formula & symmetry & functional & remark & result \\
\hline
Rh(O2)F4 & P-1 & ML-HSE06 & - & high-frequency dielectric constant 5.3 \\
glassy InSnHfOx (In:Sn:Hf = 69:19:12) & - & ML-r2SCAN & a learned potential made the glass & static relative permittivity ε_r 17 \\